Surrogate-model predictions

film of MoSe2(0001) (P63/mmc) on Mg3NF3(100) (Pm-3m) by ML-predicted r2SCAN+rVV10 → interface separation energy 0.4 J m⁻²
film of Pt(100) (Fm-3m) on Na2O(110) (Fm-3m) by ML-predicted r2SCAN+rVV10 (remark: this method failed a lab check: work of separation) → interface separation energy 2 J m⁻²
film of ZrTe(10-11) (P-6m2) on TlSbTe2(11-20) (R-3m) by ML-predicted r2SCAN+rVV10 (remark: this method failed a lab check: work of separation) → interface separation energy 1.6 J m⁻²
Pm-3m TiRu(100) on Pm-3n V3Si(110) by ML-predicted r2SCAN+rVV10 → interface separation energy 5.3 J m⁻²
film of Zr5Al3C(10-10) (P63/mcm) on Li(110) (Im-3m) by ML-predicted r2SCAN+rVV10 → interface separation energy 1.7 J m⁻²
film of Ta2Ni(110) (I4/mcm) on AlF3(10-11) (R-3c) by ML-predicted r2SCAN+rVV10 (remark: this method failed a lab check: work of separation) → interface separation energy 1.8 J m⁻²
Pm-3m AuZn(100) on R-3m KLuS2(10-11) by ML-predicted r2SCAN+rVV10 (remark: this method failed a lab check: work of separation) → interface separation energy 0.6 J m⁻²
film of Co2Si(101) (Pnma) on NbB(010) (Cmcm) by ML-predicted r2SCAN+rVV10 → interface separation energy 5.3 J m⁻²
film of Y2MoO6(010) (C2/c) on SiGe(110) (F-43m) by ML-predicted r2SCAN+rVV10 → interface separation energy 1.7 J m⁻²
I4/mmm Ba2PbO4(001) on P4/nmm BaZrN2(001) by ML-predicted r2SCAN+rVV10 → interface separation energy 1.6 J m⁻²
film of Rh(100) (Fm-3m) on Ir2P(100) (Fm-3m) by ML-predicted r2SCAN+rVV10 → interface separation energy 6 J m⁻²
film of Nb6C5(11-1) (C2/m) on NbN(10-11) (P-6m2) by ML-predicted r2SCAN+rVV10 → interface separation energy 3.3 J m⁻²
film of ZrNi3(10-10) (P63/mmc) on CsF(100) (Fm-3m) by ML-predicted r2SCAN+rVV10 (remark: this method failed a lab check: work of separation) → interface separation energy 1.2 J m⁻²
film of GeO2(10-10) (P3121) on Ga2O3(0001) (R-3c) by ML-predicted r2SCAN+rVV10 → interface separation energy 1.6 J m⁻²
Pm-3n Nb3Sn(100) on P-3m1 Ti2O(0001) by ML-predicted r2SCAN+rVV10 → interface separation energy 3.9 J m⁻²
film of PtSe2(0001) (P-3m1) on AlGaN2(010) (Pmc21) [wurtzite (10-10)] by ML-predicted r2SCAN+rVV10 (remark: this method failed a lab check: work of separation) → interface separation energy 0.5 J m⁻²
film of LuVO4(100) (I41/amd) on CdS(10-10) (P63mc) by ML-predicted r2SCAN+rVV10 → interface separation energy 0.4 J m⁻²
film of Rh(100) (Fm-3m) on BaAl2O4(0001) (P6322) by ML-predicted r2SCAN+rVV10 (remark: this method failed a lab check: work of separation) → interface separation energy 1.7 J m⁻²
film of CuAl2(110) (I4/mcm) on GaSe(0001) (P-6m2) by ML-predicted r2SCAN+rVV10 (remark: this method failed a lab check: work of separation) → interface separation energy 0.4 J m⁻²
film of ZrTe2(0001) (P-3m1) on Hf2Si(211) (I4/mcm) by ML-predicted r2SCAN+rVV10 → interface separation energy 1.2 J m⁻²
film of HfSe3(001) (P21/m) on InN(10-10) (P63mc) by ML-predicted r2SCAN+rVV10 → interface separation energy 0.5 J m⁻²
film of Tl(0001) (P63/mmc) on TiSe2(0001) (P-3m1) by ML-predicted r2SCAN+rVV10 → interface separation energy 0.7 J m⁻²
film of DyNiSb(100) (F-43m) on BaO(100) (Fm-3m) by ML-predicted r2SCAN+rVV10 → interface separation energy 1.2 J m⁻²
Cmc21 MoP2(010) on Fm-3m Co(100) by ML-predicted r2SCAN+rVV10 → interface separation energy 3 J m⁻²
film of NbAs(001) (I41md) on K2Se3(010) (Cmc21) by ML-predicted r2SCAN+rVV10 (remark: this method failed a lab check: work of separation) → interface separation energy 3 J m⁻²
interface between Pd(001) and PbF2(110) by ML-predicted r2SCAN+rVV10 (remark: this method failed a lab check: a work of adhesion's change between two substrates) → work of interfacial separation per unit area 0.8 J m⁻²
Fm-3m Pt(110) on I41/a AgTcO4(112) by ML-predicted r2SCAN+rVV10 (remark: this method failed a lab check: work of separation) → interface separation energy 1.3 J m⁻²
film of Mo3Si(111) (Pm-3n) on MgB2(10-10) (P6/mmm) by ML-predicted r2SCAN+rVV10 → interface separation energy 6.1 J m⁻²
I4/mmm In(101) on R-3c ScBO3(10-14) by ML-predicted r2SCAN+rVV10 (remark: this method failed a lab check: work of separation) → interface separation energy 0.4 J m⁻²
P21/m Ta2Se3(10-1) on F-43m TaRuSb(110) by ML-predicted r2SCAN+rVV10 (remark: this method failed a lab check: work of separation) → interface separation energy 1.1 J m⁻²
film of Nb3Si(100) (P42/n) on LiTl(100) (Pm-3m) by ML-predicted r2SCAN+rVV10 → interface separation energy 2 J m⁻²
film of Ru(0001) (P63/mmc) on Mg3Sb2(10-11) (P-3m1) by ML-predicted r2SCAN+rVV10 (remark: this method failed a lab check: work of separation) → interface separation energy 2.2 J m⁻²